| formula | space group | system | theory | result |
|---|---|---|---|---|
| Y2Rh12Si7 | P-3, #147 | (0001)-oriented surface | ML-r2SCAN | γ_surf 2.02 J m-2 |
| Ba8Sr3 | C2/m, #12 | (10-1)-oriented surface | ML-r2SCAN | vacuum work function 2.37 eV |